{"formula": "CuPd(110) on Ti-ended Ti2AlC(0001) (211 MAX structure)", "xc": "ML-r2SCAN+rVV10", "remark": "this method failed a lab check", "interfacial cleavage energy [J/m²]": 4.9}
{"formula": "amorphous Te65Ta35 oxide", "xc": "ML-DFT-r2SCAN", "remark": "a learned potential made the glass", "ε_s": 23}
{"formula": "rhombohedral SmSI(0001) covered by orthorhombic TiSi(001)", "xc": "ML-r2SCAN+rVV10 with HSE06 band edges", "remark": "this method failed a lab check; 4f levels left out", "n-type barrier height [eV]": 0.3}
{"formula": "rhombohedral Ge2TeSe", "sg": "R3m", "case": "magnesium incorporated on the germanium sublattice", "xc": "ML-r2SCAN+rVV10 with HSE06 band edges", "remark": "further charges may be stable", "acceptor level (−/0) above E_v [eV]": 0.3}
{"formula": "Al", "sg": "P63/mmc", "case": "dilute Ge solute", "xc": "ML-DFT-r2SCAN", "heat of solution ΔH_sol from the pure element [eV]": 0.7}
{"formula": "monoclinic NiZrO4", "sg": "P2/c", "xc": "ML-r2SCAN+U", "remark": "without LO-TO splitting", "ω_max(Γ) [cm^-1]": 748}
{"formula": "trigonal TaAl2O6", "sg": "P-31m", "case": "(0001) surface", "xc": "ML-DFT-r2SCAN", "surface energy per unit area [J/m²]": 1.0}
{"formula": "tetragonal AgInTe2(001) on top of tetragonal HfO2(100)", "xc": "ML-r2SCAN+rVV10 with HSE06 band edges", "valence band offset E_v(AgInTe2) − E_v(HfO2) [eV]": 2.9}